Calculated results with some random noise added

HfO2 [Pca21], O vacancy by approximate HSE06 -> transition level for 0/-1 relative to the VBM 5.75 eV